Estimates from a network trained on simulations for known or invented materials

formula	space group	case	theory	remark	result
Hf6WO6N6	R-3	-	ML-r²SCAN	-	E_form -2.55 eV atom⁻¹
Au5Si3	I4/mcm	-	ML-r²SCAN	-	intrinsic resistivity at 300 K 45.4 μΩ·cm
P21/m ZrSe3(001) on Ibam Ba2ZnAs2(110)	-	-	ML-r2SCAN+rVV10 with HSE06 band edges	-	valence band offset (ZrSe3 relative to Ba2ZnAs2) -0.63 eV
MgBeTi2V2O8	P21	-	ML-r2SCAN+U	-	E_form -2.90 eV atom⁻¹
Zn2O	Pn-3m	-	ML-HSE06	-	high-frequency dielectric constant ε∞ 5.84
Cd5SeS4	I-4m2	Br_Se, defect formation energy minimized over growth conditions	ML-r2SCAN with HSE06 band edges	further charges may be stable	midgap formation energy -0.39 eV
Ti8C4N3	C2/m	-	ML-r²SCAN	-	rigidity modulus 184 GPa
LuVO4	I41/a	Cl_O	ML-r2SCAN with HSE06 band edges	further charges may be stable	donor level (+1/0) above Ev 2.69 eV
CaMn2CoF12	P21/c	-	ML-r2SCAN+U	-	conduction-band effective mass 12.2 m0
Ca	Im-3m	dilute Cu solute	ML-r²SCAN	-	ΔH_sol (elemental solute reference) 0.72 eV
Ti10Al3Zn2B3N4	R3	-	ML-HSE06	-	predicted bandgap 0.00 eV
BaCaSn2Sb4	I4/mmm	-	ML-r²SCAN	-	E_form -0.51 eV atom⁻¹